Learned estimates of DFT results for possibly hypothetical materials:

With ML-DD-RSH-CAM, we obtain for a barium vacancy in BaSrIn₆Se₅S₃ (space group P-1) (remark: further charges may be stable) a transition level ε(−/0) measured from the VBM of 0.43 eV. Calculations on ordered Cd₀.₈Zn₀.₂O(1 5 0) surface (space group Immm) with an ML model of the study of adsorption in HSE06 (starting from r²SCAN's structures) yield a HSE06 adsorption energy of H of -0.68 eV. Calculations on vacancy-mediated strontium self-diffusion in SrMoO₃ (space group C2/m) (ion charge: 2, path: the easiest) with ML-r²SCAN+U on a learned potential's paths yield a migration barrier of 2.78 eV. Calculations on K₃HTe₂(0 1 0) surface (space group P2₁/c) with ML-r²SCAN+rVV10 yield a VBM depth below vacuum of 3.76 eV. With ML-r²SCAN, we obtain for V₄SiNiRu₂Pt₂(0001) surface (space group P-3m1) a specific surface energy of 1.41 J m-2. Calculations on Ti₃MnAg₂SbTe₁₁ (space group P-42m) with ML-r²SCAN+rVV10 yield a predicted bandgap energy of 0.00 eV. With ML-r²SCAN, we obtain for ordered In₀.₂₅Ga₀.₇₅Sb (space group P-43m) a modulus of elasticity in shear of 30.6 GPa. With ML-r²SCAN, we obtain for Sr₃NbN₃ (space group P6₃/m) a modulus of elasticity in shear of 29.2 GPa.